compound & space group & case & functional & IP [eV] \\
\hline
Mg₂ScSbO₆(101̄) surface & P2₁/c & from the bulk band edges & ML-hybrid DFT (HSE06) & 7.91 \\